| crystal | symmetry | functional | bulk modulus B [GPa] |
|---|---|---|---|
| Al<sub>7</sub>GaMoIrOs | #62 | ML-r2SCAN | 157 |
| La<sub>3</sub>As<sub>4</sub> | #148 | ML-r2SCAN | 62 |
| HgHfAsPSe<sub>2</sub> | #156 | ML-r²SCAN+rVV10 | 32.0 |
| Ce<sub>3</sub>SbN<sub>2</sub> | #59 | ML-r²SCAN+rVV10 | 69 |
| Ti<sub>3</sub>MgAu<sub>2</sub> | #129 | ML-r2SCAN | 117 |
| Rh5GaCu4 | R3m | ML-r2SCAN | 215 |
| NaC3H10P2O7N·H2O | P-1 | ML-r²SCAN+rVV10 | 28.9 |
| InOTe | #74 | ML-r2SCAN | 63 |